Neural-network predictions

ML-HSE run on Ag2GeTe2S [#36], Cd dopant on an Ag site (Cd(Ag)) (remark: further charges may be stable) finished: (0/−1) acceptor level above the valence band = 0.63 eV
ML-r²SCAN with HSE06 band edges run on Cu2MgGeSe2Te2 [#5], N dopant on a Te site (N(Te)) (remark: further charges may be stable) finished: (0/−1) acceptor level above the valence band = 0.04 eV